These calculated values have been blurred a little, so none is exact

Within approximate HSE06, the Al_Zr–La_Zr pair in monoclinic ZrO₂ (P2₁/c) is found to have a pairing energy for Al_Zr′ + La_Zr′ ⇌ (Al_Zr-La_Zr)′′ (energy released on pairing) of 0.51 eV.
Within approximate HSE06, Mg on Si's site next to N on C's site in 4H-SiC (P63mc) is found to have a pairing energy for Mg_Si′ + N_C• ⇌ (Mg_Si-N_C)× (energy released on pairing) of 1.56 eV.
Within approximate HSE06, the C_O–Ti_Hf pair in monoclinic HfO₂ is found to have a pairing energy for C_O•• + Ti_Hf× ⇌ (C_O-Ti_Hf)•• (energy released on pairing) of 1.43 eV.
F on O's site next to N on O's site in α-Al2O3 (R-3c) was studied in approximate HSE06, where its pairing energy for Fermi level in the middle of the gap (energy released on pairing) equals 0.72 eV.
The O_N–Ti_Al pair in AlN (aluminum nitride) was studied in approximate HSE06, where its pairing energy for O_N× + Ti_Al′ ⇌ (O_N-Ti_Al)′ (energy released on pairing) equals 0.86 eV.
The As_Ge–Ga_Ge pair in Ge was studied in approximate HSE06, where its pairing energy for neutral pair from neutral constituents (energy released on pairing) equals 1.94 eV.
S on O's site next to interstitial F in α-quartz SiO2 (P3221) was studied in approximate HSE06 (remark: F_i can rearrange into a lower defect), where its pairing energy for S_O• + Fᵢ× ⇌ (S_O-Fᵢ)• (energy released on pairing) equals 2.51 eV.
The Sc_Ga–Nᵢ pair in GaN (gallium nitride) was studied in approximate HSE06, where its pairing energy for Sc_Ga× + Nᵢ• ⇌ (Sc_Ga-Nᵢ)• (energy released on pairing) equals 0.15 eV.
Within approximate HSE06, the Au_Si–C_Si pair in Si is found to have a pairing energy for Au_Si• + C_Si× ⇌ (Au_Si-C_Si)• (energy released on pairing) of 0.31 eV.
Within approximate HSE06, the Al_In–Zn_In pair in cubic In₂O₃ is found to have a pairing energy for Fermi level at the conduction band minimum (energy released on pairing) of 0.02 eV.
B on N's site next to C on N's site in h-BN (P63/mmc) was studied in approximate HSE06 (remark: B_N–C_N(+3) may not be converged; B_N(+1) may not be converged), where its pairing energy for Fermi level at the valence band maximum (energy released on pairing) equals 2.12 eV.
Within approximate HSE06, the F_S–F_S pair in 2H-MoS₂ is found to have a pairing energy for neutral pair from neutral constituents (energy released on pairing) of 0.28 eV.